Estimates for ideal, clean interfaces

Pnma NiGe(001) on P4/nmm SnO(001) / ML-r2SCAN+rVV10 (remark: this method failed a lab check: work of separation) / work of separation (WoS): 0.7 J/m^2
Pnnm Zr2Se(100) on Pm-3m VRh3(100) / ML-r2SCAN+rVV10 / work of separation (WoS): 3.5 J/m^2
SiGe(110) [F-43m]/KNiF3(100) [Pm-3m] stack / ML-r2SCAN+rVV10 / work of separation (WoS): 0.6 J/m^2
AlGaAs2(100) [P-4m2] [zincblende (110)]/SrBi2Ta2O9(100) [Cmc21] stack / ML-r2SCAN+rVV10 / work of separation (WoS): 1.3 J/m^2